None of the values below was calculated or measured; each is a machine-learned estimate of what the named method would yield. Some random noise has been added.

Next is Ru-ended caesium chloride-type RuSi(111) covered first with Cl at a coverage of 1.33 ML and then with Na(110) (remark: this method has passed no lab check, and failed one on pairs that react), where estimated r2SCAN+rVV10 puts the relaxed work of separation (impurity left on the energetically preferred surface) at 1.0 J/m2.
The estimated r2SCAN+rVV10 prediction for the separation energy per unit area (after relaxation, impurity kept on the side that minimizes the energy) of Na(110) in contact with ZrO2(101) (tetragonal zirconia structure) across an interface containing 2/3 ML of H (remark: this method failed a lab check: a work of adhesion's change between two substrates) is about 0.9 J/m2.
Method: estimated r2SCAN; property: work of separation after relaxation; structure: the Ti(0001)/ScN(001) (rock salt structure) interface after the addition of 4.0e14 atoms/cm² of H (remark: not checked against measurements); value: 3.2 J/m2.
Within estimated r2SCAN+rVV10, the separation energy per unit area (after relaxation, impurity kept on the side that minimizes the energy) for an interface holding 2.7 Si atoms per square nanometre between In(101) and Sr-ended cubic perovskite-type SrVO3(001) (remark: this method has passed no lab check, and failed one on pairs that react) comes to 1.15 J/m².
If you need the relaxed separation work for rock salt-type MgO(110) covered first with N at an areal density of 10.0 nm^-2 and then with Pd(001) (remark: not checked against measurements), estimated r2SCAN gives about 0.0 J/m2.
Within estimated r2SCAN+rVV10, the work of adhesion (energy per area to part the interface into relaxed surfaces, leaving the impurity where the energy is lower) for the Ag(111)/Ca-ended CaSnO3(010) (orthorhombic perovskite structure) interface with an amount of B equivalent to 1/2 ML (remark: this method failed a lab check: a work of adhesion's change between two substrates) comes to 1.8 J/m2.
In estimated r2SCAN+rVV10, the separation energy per unit area (after relaxation, impurity kept on the side that minimizes the energy) associated with Re(0001) on CrB-type VB(111) with C at 11.4 atoms per nm² where the two meet (remark: this method has passed no lab check, and failed one on pairs that react) is 4.7 J/m².
Question: For AgMg(110)/N-ended ε-Fe2N-type Ta2N(11-21) with 1.1e15 atoms/cm² of Cl between film and substrate (remark: this method has passed no lab check, and failed one on pairs that react), what is the relaxed adhesion energy (work per area to split the interface, minimized over which surface keeps the impurity) in estimated r2SCAN+rVV10? Answer: about 0.4 J/m².
Here the interfacial work of separation for Fe(110) in contact with B-ended aluminium diboride-type TiB2(0001) across an interface containing Cl at a dose of 6.3e14 cm^-2 (remark: not checked against measurements) is given by estimated r2SCAN as 0.9 J/m².
